Estimates, from a fitted model

For each compound: ML-estimated Debye characteristic temperature [K]; ML-estimated ΔH_f [eV/at.]; ML-estimated bulk modulus [gigapascals]; ML-estimated average volume per atom [Å³]; ML-estimated linear thermal expansivity [10⁻⁶/K]
Ir2Rb3O6: 261 -1.30 85 16.74 17
SnAgTb: 268 -0.61 72 23.5 14
AuNb8: 284 -0.07 190 17.85 7.8
LuITi: 185 -0.77 38.0 26.0 16
GdPd6: 269 -0.45 155 16.48 11
Bi5In4Zn5: 145 -0.03 43.1 27.0 16
LiRuO2 (Fm-3m): 456 -1.50 145 9.29 13
LaPdIn5: 223 -0.54 69 24.1 17
CuLaO: 269 -1.92 80 19.00 13
WTaHf: 265 -0.11 188 18.83 5.7
CrRbS2: 318 -1.16 61 21.2 14
Pd2InMg: 243 -0.69 117 16.42 17
Co0.4SnFe0.6: 316 -0.08 105 17.30 15
Fe9Sb3S11: 344 -0.52 68 16.90 13
Ag3Ni2: 273 0.14 128 14.60 16
Ru2SmB2: 357 -0.54 174 14.17 7.0
IrPrSi: 211 -1.00 128 20.7 7.4
Ni0.02Co0.98S1.88: 452 -0.53 93 14.40 13
AgTaSi: 339 -0.24 170 15.83 10
LaO3: 369 -2.44 111 13.53 14
Dy0.15MnSiTm0.85: 352 -0.64 105 18.19 12
SrAl0.7Ga0.3Ge: 278 -0.55 50 25.1 15
MnNiMo3O8: 446 -1.92 154 10.99 8
Ga5VY: 378 -0.41 92 17.48 14
Cr4Ge4Yb3: 273 -0.49 85 18.03 15
HoPbNi: 231 -0.54 93 20.7 14
NiBe2Ce: 304 -0.28 88 14.47 12
germanium(II) oxide (GeO) (P4/nmm, #129): 404 -1.41 39.0 14.87 17
Ga2MnGe7: 322 -0.05 80 18.08 15
V4RuC4O10: 489 -1.69 108 10.90 10
Mo4La11O26: 388 -3.27 110 14.87 10
LaSi12Os4: 495 -0.43 185 15.00 8